Formula & Symmetry & Theory & ρ·λ [×10⁻¹⁶ Ω m²] \\
\hline
InSn3Ni4Ba2 & No. 115 & ML-r2SCAN meta-GGA & 14.9 \\
Al19Cr3Si14Au2 & No. 166 & ML-r2SCAN meta-GGA & 42.6 \\
MgBi2Hf2 & No. 65 & ML-r2SCAN meta-GGA & 21.1 \\
PbNb2B2 & P4/mbm & ML-r2SCAN meta-GGA & 14.7 \\
AlHfIr2 & No. 139 & ML-r2SCAN meta-GGA & 16.2 \\
Pd8Bi2As & C2/m & ML-r2SCAN meta-GGA & 17.8 \\
Zr10SiSb6 & No. 162 & ML-r2SCAN meta-GGA & 28.4 \\
Co4Hf3Sc & No. 47 & ML-r2SCAN meta-GGA & 15.0 \\
AlWV3 & No. 12 & ML-r2SCAN meta-GGA & 19.9 \\
MgAlGa & P-1 & ML-r2SCAN meta-GGA & 11.0 \\
Pt6IrCo5 & No. 139 & ML-r2SCAN meta-GGA & 10.6 \\
Ni3N4 & No. 143 & ML-r2SCAN meta-GGA & 31.0 \\